Q: What does ML-RPBE give for the (221) surface of CrPd3 (Pm-3m)?
A: The E_vac − EF is 4.42 eV.